Surrogate-model predictions

1. fluorite-type CoSi2, palladium–vacancy pair moving on the silicon sublattice: ML-predicted r²SCAN migration barrier 1.9 eV
2. monoclinic HfO2, (W_Hf–C_Hf) defect complex: ML-HSE06 (remark: shallow levels aren't counted) charge-state transition level (2+/+) referenced to the VBM 3.05 eV